Estimated by a model fitted to DFT

When Im-3m Cr(110) on R-3m B6As(10-11) is calculated with surrogate r²SCAN+rVV10 (remark: this method failed a lab check: work of separation), the work of separation is 3.86 J m-2.
When Zr₅Al₃C(0001) (P6₃/mcm) on top of Zr₂InN(0001) (P6₃/mmc) is calculated with surrogate r²SCAN+rVV10, the work of separation is 3.49 J m-2.
We ran surrogate r²SCAN+rVV10 on diiridium phosphide (110) (Fm-3m) on top of LaCuO₃(11-20) (R-3c) and found that its work of separation is 2.09 J m-2.
When VNi₃(101) (I4/mmm) on top of ZrW₂(110) (Fd-3m) is calculated with surrogate r²SCAN+rVV10, the work of separation is 5.77 J m-2.
We ran surrogate r²SCAN+rVV10 on bismuth oxyiodide (001) (P4/nmm) on top of magnesium oxide (100) (Fm-3m) and found that its work of separation is 0.33 J m-2.
When FeNi₃(100) (Pm-3m) on top of Mo₃Ge(100) (Pm-3n) is calculated with surrogate r²SCAN+rVV10, the work of separation is 4.94 J m-2.
We ran surrogate r²SCAN+rVV10 on niobium diselenide (0001) (P6₃/mmc) on top of boron phosphide (100) (F-43m) (remark: this method failed a lab check: work of separation) and found that its work of separation is 1.02 J m-2.
When I4/m Ta4N5(001) on Pm-3m LiTl(100) is calculated with surrogate r²SCAN+rVV10, the work of separation is 1.77 J m-2.
When P6/mmm SrPd5(10-10) on P42/mnm MnO2(101) is calculated with surrogate r²SCAN+rVV10 (remark: this method failed a lab check: work of separation), the work of separation is 2.45 J m-2.
When Ca₃Ti₂O₇(100) (Cmc2₁) on top of calcium titanate (010) (Pnma) is calculated with surrogate r²SCAN+rVV10, the work of separation is 2.96 J m-2.
We ran surrogate r²SCAN+rVV10 on indium antimonide (110) (F-43m) on top of beryllium fluoride (01-11) (P3₁21) and found that its work of separation is 0.53 J m-2.
When P21/m HfSe3(001) on I-4 ZnGa2Se4(100) is calculated with surrogate r²SCAN+rVV10, the work of separation is 0.19 J m-2.
We ran surrogate r²SCAN+rVV10 on platinum silicide (011) (Pnma) on top of CaMg₂Sb₂(10-11) (P-3m1) (remark: this method failed a lab check: work of separation) and found that its work of separation is 1.21 J m-2.
When molybdenum(111) (Im-3m) on top of Nb₅N₆(0001) (P6₃/mcm) is calculated with surrogate r²SCAN+rVV10, the work of separation is 3.02 J m-2.
We ran surrogate r²SCAN+rVV10 on CaIn₂P₂(0001) (P6₃/mmc) on top of boron arsenide (111)B (F-43m) and found that its work of separation is 1.85 J m-2.
We ran surrogate r²SCAN+rVV10 on tantalum hemicarbide (0001) (P-3m1) on top of Ca₃Ti₂O₇(100) (Cmc2₁) (remark: this method failed a lab check: work of separation) and found that its work of separation is 1.57 J m-2.
When Cmcm TiSi2(021) on P-43m Cu3TaS4(110) is calculated with surrogate r²SCAN+rVV10 (remark: this method failed a lab check: work of separation), the work of separation is 1.23 J m-2.
We ran surrogate r²SCAN+rVV10 on trinickel diselenide (10-11) (R32) on top of BaAg₅(0001) (P6/mmm) and found that its work of separation is 1.38 J m-2.
When hafnium digermanide (021) (Cmcm) on top of nickel disilicide (110) (Fm-3m) is calculated with surrogate r²SCAN+rVV10, the work of separation is 1.64 J m-2.
We ran surrogate r²SCAN+rVV10 on strontium disulfide (001) (I4/mcm) on top of potassium zinc fluoride (100) (Pm-3m) and found that its work of separation is 0.99 J m-2.
When YbHg(110) (Pm-3m) on top of SrSn(010) (Cmcm) is calculated with surrogate r²SCAN+rVV10, the work of separation is 1.23 J m-2.
When tantalum hemicarbide (0001) (P-3m1) on top of vanadium phosphide (10-10) (P6₃/mmc) is calculated with surrogate r²SCAN+rVV10, the work of separation is 3.99 J m-2.
We ran surrogate r²SCAN+rVV10 on P-3m1 CaCd2P2(10-11) on Fd-3m C(111) and found that its work of separation is 2.09 J m-2.
We ran surrogate r²SCAN+rVV10 on CuZn(110) bonded to baddeleyite-structured zirconia(001) (remark: this method failed a lab check: a work of adhesion's change between two substrates) and found that its work of separation is 0.89 J m-2.